Estimates for ideal, clean interfaces

## trigonal NiTe2(0001)/half-Heusler YPtSb(100) stack
estimated r2SCAN+rVV10 results
remark: this method failed a lab check: work of separation
work of interfacial separation: 1.09 J/m2

## monoclinic HfSe3(001)/tetragonal AgTcO4(001) stack
estimated r2SCAN+rVV10 results
work of interfacial separation: 0.32 J/m2

## fcc Co(111)/monoclinic HfO2(10-1) stack
estimated r2SCAN+rVV10 results
remark: this method failed a lab check: work of separation
work of interfacial separation: 1.69 J/m2

## Pm-3m CsCl(110) on Pnma CaZrO3(010)
estimated r2SCAN+rVV10 results
work of interfacial separation: 0.47 J/m2

## tetragonal W5Si3(101)/tetragonal TiSb2(112) stack
estimated r2SCAN+rVV10 results
work of interfacial separation: 2.83 J/m2

## cubic YPt3(110)/hexagonal MnSb(10-10) stack
estimated r2SCAN+rVV10 results
work of interfacial separation: 3.27 J/m2

## Pnnm CrB4(001) on R-3c TeO3(01-12)
estimated r2SCAN+rVV10 results
remark: this method failed a lab check: work of separation
work of interfacial separation: 4.09 J/m2

## cubic ScPt(111)/orthorhombic YCuS2(001) stack
estimated r2SCAN+rVV10 results
remark: this method failed a lab check: work of separation
work of interfacial separation: 1.22 J/m2

## Zn(0001) on HfO2(110) (polar orthorhombic hafnia structure)
estimated r2SCAN+rVV10 results
remark: this method failed a lab check: a work of adhesion's change between two substrates
work of separation (WoS): 1.04 J/m2

## tetragonal CuAl2(211)/cubic PbS(100) stack
estimated r2SCAN+rVV10 results
remark: this method failed a lab check: work of separation
work of interfacial separation: 1.01 J/m2

## orthorhombic ZrSi(010)/TaN(11-20) [P-6m2] stack
estimated r2SCAN+rVV10 results
work of interfacial separation: 3.17 J/m2

## cubic Ir(110)/orthorhombic FeAl6(100) stack
estimated r2SCAN+rVV10 results
work of interfacial separation: 5.45 J/m2

## orthorhombic VB(010)/cubic Mo3Si(100) stack
estimated r2SCAN+rVV10 results
work of interfacial separation: 5.13 J/m2

## α-Ga(111)/cubic CoAl(110) stack
estimated r2SCAN+rVV10 results
work of interfacial separation: 3 J/m2

## CrB-type NiB(110)/tetragonal V8N(110) stack
estimated r2SCAN+rVV10 results
work of interfacial separation: 5.82 J/m2

## fcc Cu(110)/orthorhombic Y3Ge5(010) stack
estimated r2SCAN+rVV10 results
work of interfacial separation: 2.22 J/m2

## orthorhombic W2C(101)/tetragonal YB4(100) stack
estimated r2SCAN+rVV10 results
work of interfacial separation: 3.99 J/m2

## hexagonal CrSb(10-10)/cubic Mg2Sn(111) stack
estimated r2SCAN+rVV10 results
remark: this method failed a lab check: work of separation
work of interfacial separation: 0.76 J/m2

## Pm-3m FeRh(110) on C2/m CuAl(001)
estimated r2SCAN+rVV10 results
work of interfacial separation: 3.09 J/m2

## orthorhombic BaB2Se6(001)/cubic SrN2O6(110) stack
estimated r2SCAN+rVV10 results
work of interfacial separation: 0.26 J/m2

## Pm-3m LuPd(110) on P4mm BaTiO3(110)
estimated r2SCAN+rVV10 results
remark: this method failed a lab check: work of separation
work of interfacial separation: 1.83 J/m2

## Fm-3m LaMg3(110) on P21/c TaON(100)
estimated r2SCAN+rVV10 results
remark: this method failed a lab check: work of separation
work of interfacial separation: 2.02 J/m2

## rhombohedral NiS(02-21)/trigonal Sc2C(0001) stack
estimated r2SCAN+rVV10 results
work of interfacial separation: 4 J/m2

## I4/mmm TiH2(112) on I41/a CaZnF4(001)
estimated r2SCAN+rVV10 results
remark: this method failed a lab check: work of separation
work of interfacial separation: 1.06 J/m2